To the reader: each result here is what a machine-learned model estimates the named functional would give, not a calculation or measurement. Some random noise has been added.

Result for S incorporated on the P sublattice complexed with Cr at an interstitial site in indium phosphide, ML-predicted hybrid DFT (HSE06) level, E_bind (energy cost of separating the pair) for neutral pair from neutral constituents: 0.2 eV.
The short answer is that the ML-predicted DFT (r2SCAN) segregation energy (dopant energy at the best interface site minus that inside the semiconductor) for substitutional Ga at the interface that Si (111) forms with Y3Ge5 (remark: an idealized interface) is -0.8 eV.
The table lists the ML-predicted DFT (r2SCAN) work of separation (relaxed separated slabs minus the joined interface, per unit area, with the impurity on its preferred side) for the Cu (111)/Sc-terminated ScB2 (0001) junction incorporating 2.6e14 Ti atoms per square centimetre (remark: not checked against measurements) as 3.2 J/m².
System: an interface between LaZn4 and Si (001) containing Ni at an interstitial site (remark: an idealized interface); functional: ML-predicted DFT (r2SCAN); dopant segregation energy (positive if the dopant prefers the semiconductor interior to every interface site): about -2.1 eV.
The entry for an interface holding 4.5 atoms/nm² of Cr between CoAl (110) and C54-type TiSi2 (111) (remark: this method has passed no lab check, and failed one on pairs that react) records the ML-predicted r²SCAN+rVV10 interfacial work of separation (both surfaces relaxed, impurity retained by the one that binds it more strongly) as 3.4 J/m².
Note on an interface between PdCu3 and Si (111) containing Be on the Si sublattice (remark: an idealized interface): solute segregation energy (energy with the dopant at its preferred interface site less that with it in the semiconductor) with ML-predicted DFT (r2SCAN) is about -1.93 eV.
For a system consisting of a single Ta interstitial sitting between the V3Ge film and the Si (111) surface (remark: an idealized interface), the ML-predicted DFT (r2SCAN) segregation energy (energy change on moving the dopant from inside the semiconductor to its most stable interface site) is -2.2 eV.
The ML-predicted r²SCAN+rVV10 number for the work of separation (relaxed, with the impurity staying on whichever surface gives the lower energy) of the Be (0001)/YB2 (10-11) interface with S at a coverage of 0.17 ML (remark: this method has passed no lab check, and failed one on pairs that react) is about 0.77 J/m².
In this work, the vacancy-dopant cluster binding energy (amount by which the neutral cluster lies below all its isolated neutral parts) for the Al3CV cluster in Si-I at the ML-predicted hybrid DFT (HSE06) level is 3.49 eV.
If ML-predicted r²SCAN+rVV10 is used for the Au (111)/zinc blende-type SiC (110) interface with a sheet density of 7.5e14 Mn atoms per cm² (remark: this method failed its lab check), the resulting relaxed separation work is about 2.74 J/m².
The relaxed work of separation for the Ni (001)/Pd-terminated PdCoO2 (0001) stack with S at a coverage of 0.62 ML between the layers (remark: this method has passed no lab check, and failed one on pairs that react), according to ML-predicted r²SCAN+rVV10, is 3.31 J/m².
Within the ML-predicted hybrid DFT (HSE06) approximation, the pair binding energy (energy of the isolated neutral defects minus that of the neutral pair) for monolayer MoSe2 with an adsorbed Mn atom sitting right next to an extra Hf atom on the monolayer takes the value 2.0 eV.
